Surrogate-model predictions

* cubic barium fluoride (111)/tetragonal barium peroxide (001): estimated r2SCAN+rVV10 work of separation 0.6 J/m²
* P4/nmm BiOF(001) on F-43m CuCl(110): estimated r2SCAN+rVV10 work of separation 0.3 J/m²
* face-centered cubic lead(111)/trigonal calcium metaantimonate (10$\bar{1}$1): estimated r2SCAN+rVV10 (remark: this method failed a lab check: work of separation) work of separation 0.9 J/m²
* cubic SrPd$_{2}$(110)/silicon carbide (110) [F$\bar{4}$3m]: estimated r2SCAN+rVV10 (remark: this method failed a lab check: work of separation) work of separation 2.9 J/m²
* zircon-type calcium chromate (100)/trigonal magnesium chloride (0001): estimated r2SCAN+rVV10 work of separation 0.2 J/m²
* monoclinic lead sesquioxide (100)/orthorhombic antimony trisulfide (100): estimated r2SCAN+rVV10 work of separation 0.6 J/m²
* film of vanadium(110) on tungsten monoboride (110): estimated r2SCAN+rVV10 (remark: this method has passed no lab check, and failed one on pairs that react) work of separation 5.3 J/m²
* P63/mmc TaS2(0001) on Fm-3m SnTe(111): estimated r2SCAN+rVV10 (remark: this method failed a lab check: work of separation) work of separation 0.6 J/m²
* CuAu-I-type platinum manganese (101)/tetragonal hafnium dihydride (112): estimated r2SCAN+rVV10 work of separation 2.9 J/m²
* K(110) on TiO2(110) (brookite structure): estimated r2SCAN+rVV10 (remark: this method failed a lab check: a work of adhesion's change between two substrates) work of separation 1.3 J/m²
* cubic LaMg$_{2}$(100)/cubic FeCo(110): estimated r2SCAN+rVV10 work of separation 2.8 J/m²
* orthorhombic Hf$_{3}$AlN(021)/rhombohedral calcium cyanamide (01$\bar{1}$2): estimated r2SCAN+rVV10 (remark: this method failed a lab check: work of separation) work of separation 1 J/m²
* 4H silicon carbide (11$\bar{2}$0)/scheelite-type calcium tungstate (001): estimated r2SCAN+rVV10 work of separation 2.2 J/m²
* cubic LaPt$_{2}$(111)/hexagonal strontium(0001): estimated r2SCAN+rVV10 work of separation 1.6 J/m²
* orthorhombic ruthenium diantimonide (101)/cubic barium zirconate (100): estimated r2SCAN+rVV10 work of separation 1 J/m²
* trigonal beryllium fluoride (01$\bar{1}$1)/cubic gallium arsenide (110): estimated r2SCAN+rVV10 work of separation 0.4 J/m²